| crystal | symmetry | theory | bulk modulus [GPa] |
|---|---|---|---|
| FH₆O₆Sr₂Ti | Cmc2₁ | ML-r2SCAN+U+rVV10 | 60 |
| Ba₇K₂O₂₃Ta₆ | P2/m | ML-r²SCAN | 79 |
| La₃S₈Tl₄Y | Cc | ML-r2SCAN+rVV10 | 46 |
| AsRb₂S₄Sb | P1̄ | ML-r2SCAN+rVV10 | 17 |
| Sc2PtSb3 | Fmmm | ML-r²SCAN | 79 |
| O₁₇Sr₆Zn₁₅ | Fd3̄m | ML-PBEsol | 108 |
| BGdN₄O₆P₂Th₂ | P1 | ML-r²SCAN | 149 |
| Be₁₉Ca₂N₁₄ | P1 | ML-r²SCAN | 187 |
| Ca₂Ge₂Ni | P2₁/m | ML-r²SCAN | 60 |
| CsF₄O₂RbW | P3̄ | ML-r²SCAN | 23 |
| Pb₃Se₂Te | P3̄m1 | ML-r²SCAN | 47 |
| ordered Zr₁.₂Ti₀.₈TlRe | P6₃/mmc | ML-PBEsol | 146 |
| BiZr | Cmcm | ML-PBEsol | 95 |
| Cu₂S₄Se | P2₁/c | ML-r²SCAN | 42 |
| Bi₄La₂Mg | P4̄m2 | ML-r2SCAN+rVV10 | 51 |
| La₄Sb₂SnTe | I4̄m2 | ML-r2SCAN+rVV10 | 56 |
| CaGe₂Rh₂ | I4/mmm | ML-r²SCAN | 114 |
| B₂CdO₁₆S₄ | P2₁/c | ML-r²SCAN | 34 |
| Nb₇Ru₁₆ScZr₈ | P1̄ | ML-r²SCAN | 215 |
| B₄Co₆La₂P₂Si | C2/m | ML-r²SCAN | 168 |
| As₅In₅PSc | R3 | ML-r2SCAN+rVV10 | 61 |
| IrMo₇ | Fm3̄m | ML-r²SCAN | 285 |
| NiO₈Rh₂₃ | P4/mmm | ML-r²SCAN | 242 |
| PaSbO5 | Cmce | ML-r²SCAN | 177 |
| La₃Th | Pm3̄m | ML-r²SCAN | 29 |
| Mn₃O₁₈Te₃W₂ | R32 | ML-r2SCAN+rVV10 | 75 |
| La₂MgO₆Ru | P2₁/c | ML-r2SCAN+U | 160 |
| Fe₁₅Pt₄₀Re | P1 | ML-r²SCAN | 235 |
| HLi₃NTb₈Te₃ | I4mm | ML-r²SCAN | 55 |
| AlH₂Hf₄Se | P6̄m2 | ML-r²SCAN | 132 |
| sodium oxalate | P2₁/c | ML-r²SCAN | 41 |
| SSbY₂ | R3̄m | ML-r2SCAN+rVV10 | 79 |